Wherever a method is named below, the value is a machine-learned estimate of what it would give, not a calculation or measurement. Some random noise has been added.

Estimated HSE06 puts the total cluster binding energy for a vacancy decorated with one C and three Sb on adjacent substitutional sites in diamond cubic Si (Fd-3m) (remark: all defects neutral) at 5.30 eV.
The estimated r2SCAN+rVV10 prediction for the separation energy per unit area (after relaxation, impurity kept on the side that minimizes the energy) of the Na(110)/B-ended MoB<sub>2</sub>(0001) boundary decorated with B impurities at 9.9e14 cm⁻² (remark: this method has passed no lab check, and failed one on pairs that react) is 1.7 J/m2.
In estimated HSE06, the binding energy of the complex (isolated defects minus complex) for neutral defects associated with Se_O–Sb_O in wurtzite zinc(II) oxide is 0.2 eV.
Checked the estimated HSE06 full dissociation energy (cost of separating the cluster into a vacancy and individual dopants, all neutral) for the N2Si2V complex in Ge and got 3.3 eV.
Our estimated r2SCAN+rVV10 estimate of the work of separation for the Sn(100)/α-cristobalite-structured SiO<sub>2</sub>(111) interface with 13.3 atoms/nm² of O (remark: this method failed a lab check: a work of adhesion's change between two substrates) is about 0.4 J/m2.
For S occupying one Si site sitting between the RhSi film and the Si(100) surface (remark: an idealized interface), the bulk-to-interface segregation energy expected from estimated r²SCAN is -2.2 eV.
The predicted dopant segregation energy for the H_i defect at the Si(100) face beneath a layer of Mo<sub>3</sub>Ga (relaxed from COD 4003990) (remark: an idealized interface), using estimated r²SCAN, is -1.3 eV.
Checked the estimated HSE06 binding energy (neutral pair from neutral constituents, energy cost of separating the pair) for interstitial Ta adjacent to a Sr substitutional in diamond cubic Si and got 2.4 eV.
